Learned estimates of DFT results for materials that may not exist (not first-principles results).

Bi$_4$Ga$_6$O$_{15}$ [#46], at 300 K by ML-r2SCAN => k$_L$ (no isotope scattering) 1.22 W m⁻¹ K⁻¹
BaCa$_2$Mg$_2$Hg$_4$Sb$_6$ [#7] by ML-r2SCAN => direction-averaged phonon thermal conductivity of the isotopically pure crystal at 300 K from the Boltzmann transport equation with r2SCAN 0.41 W m⁻¹ K⁻¹
Sr$_2$AlCrO$_5$ [#47], at 300 K by ML-r2SCAN+U => k$_L$ (no isotope scattering) 5.8 W m⁻¹ K⁻¹
CsDyMnSe$_3$ [#63], at 300 K by ML-r2SCAN+rVV10 => k$_L$ (no isotope scattering) 1.58 W m⁻¹ K⁻¹
AlScSe5Zn2 [#160] by ML-r2SCAN+rVV10 => direction-averaged phonon thermal conductivity of the isotopically pure crystal at 300 K from the Boltzmann transport equation with r2SCAN 6.9 W m⁻¹ K⁻¹
AcTa$_7$O$_{19}$ [#160], temperature: 300 by ML-r2SCAN => direction-averaged phonon thermal conductivity of the isotopically pure crystal at 300 K from the Boltzmann transport equation with r2SCAN 1.90 W m⁻¹ K⁻¹
Mg3Sr2Se6 [P-31c], temperature: 300 by ML-r2SCAN => direction-averaged phonon thermal conductivity of the isotopically pure crystal at 300 K from the Boltzmann transport equation with r2SCAN 1.35 W m⁻¹ K⁻¹
K$_2$ZnZrSeS$_3$ [#1] by ML-r2SCAN+rVV10 => direction-averaged phonon thermal conductivity of the isotopically pure crystal at 300 K from the Boltzmann transport equation with r2SCAN 0.79 W m⁻¹ K⁻¹
SrMgTe2 [P3m1], temperature: 300 by ML-r2SCAN => direction-averaged phonon thermal conductivity of the isotopically pure crystal at 300 K from the Boltzmann transport equation with r2SCAN 3.8 W m⁻¹ K⁻¹
CaGaCH [#166], temperature: 300 by ML-r2SCAN => direction-averaged phonon thermal conductivity of the isotopically pure crystal at 300 K from the Boltzmann transport equation with r2SCAN 12.3 W m⁻¹ K⁻¹
Sr2InAlO5 [Pbcm], at 300 K by ML-r2SCAN => k$_L$ (no isotope scattering) 3.09 W m⁻¹ K⁻¹
Sr$_5$Sb$_2$O$_2$ [#123], at 300 K by ML-r2SCAN+rVV10 => k$_L$ (no isotope scattering) 2.61 W m⁻¹ K⁻¹
BaSr$_2$SbAs [#99], at 300 K by ML-r2SCAN+rVV10 => k$_L$ (no isotope scattering) 1.51 W m⁻¹ K⁻¹
Sr$_3$Ga$_2$O$_6$ [#1], at 300 K by ML-r2SCAN+U => k$_L$ (no isotope scattering) 1.66 W m⁻¹ K⁻¹
LiAlSiO4 [Imma], temperature: 300 by ML-r2SCAN => direction-averaged phonon thermal conductivity of the isotopically pure crystal at 300 K from the Boltzmann transport equation with r2SCAN 30.4 W m⁻¹ K⁻¹
Si$_{41}$C$_{39}$ [#8], temperature: 300 by ML-r2SCAN => direction-averaged phonon thermal conductivity of the isotopically pure crystal at 300 K from the Boltzmann transport equation with r2SCAN 232 W m⁻¹ K⁻¹
NiSnF$_6$ [#163], at 300 K by ML-r2SCAN+U => k$_L$ (no isotope scattering) 6.6 W m⁻¹ K⁻¹
LiMg2Ag3Ge2Se8 [P-1] by ML-r2SCAN+rVV10 => direction-averaged phonon thermal conductivity of the isotopically pure crystal at 300 K from the Boltzmann transport equation with r2SCAN 0.48 W m⁻¹ K⁻¹
RbNaSiS3 [P4/mmm], at 300 K by ML-r2SCAN => k$_L$ (no isotope scattering) 0.97 W m⁻¹ K⁻¹
Co2SnTeF8 [I-4], at 300 K by ML-r2SCAN+U => k$_L$ (no isotope scattering) 1.38 W m⁻¹ K⁻¹
CsRbK$_2$OBr$_2$ [#107] by ML-r2SCAN => direction-averaged phonon thermal conductivity of the isotopically pure crystal at 300 K from the Boltzmann transport equation with r2SCAN 0.62 W m⁻¹ K⁻¹
BaLaTcN4 [P21/m], at 300 K by ML-r2SCAN => k$_L$ (no isotope scattering) 1.82 W m⁻¹ K⁻¹
La$_2$Ta$_3$Zn$_2$AgSe$_4$O$_{24}$ [#14], at 300 K by ML-r2SCAN => k$_L$ (no isotope scattering) 0.94 W m⁻¹ K⁻¹
RbWSbO$_6$ [#46] by ML-r2SCAN => direction-averaged phonon thermal conductivity of the isotopically pure crystal at 300 K from the Boltzmann transport equation with r2SCAN 2.23 W m⁻¹ K⁻¹
CsTiPSe$_5$ [#2] by ML-r2SCAN+rVV10 => direction-averaged phonon thermal conductivity of the isotopically pure crystal at 300 K from the Boltzmann transport equation with r2SCAN 0.62 W m⁻¹ K⁻¹
Li2Se2 [P63/mmc], at 300 K by ML-r2SCAN+rVV10 => k$_L$ (no isotope scattering) 1.84 W m⁻¹ K⁻¹
Ba$_3$Fe$_2$O$_6$ [#139], at 300 K by ML-r2SCAN+U => k$_L$ (no isotope scattering) 4.6 W m⁻¹ K⁻¹
AlSiS3 [P-1] by ML-r2SCAN => direction-averaged phonon thermal conductivity of the isotopically pure crystal at 300 K from the Boltzmann transport equation with r2SCAN 7.8 W m⁻¹ K⁻¹
NaGaBr$_3$ [#11], at 300 K by ML-r2SCAN+rVV10 => k$_L$ (no isotope scattering) 0.64 W m⁻¹ K⁻¹
NiCr2O4 [Imma], at 300 K by ML-r2SCAN+U => k$_L$ (no isotope scattering) 36 W m⁻¹ K⁻¹
Ga$_4$SnSb$_2$Se [#2], temperature: 300 by ML-r2SCAN+rVV10 => direction-averaged phonon thermal conductivity of the isotopically pure crystal at 300 K from the Boltzmann transport equation with r2SCAN 8.9 W m⁻¹ K⁻¹
Cs3YBiSb [C2/c], at 300 K by ML-r2SCAN => k$_L$ (no isotope scattering) 0.36 W m⁻¹ K⁻¹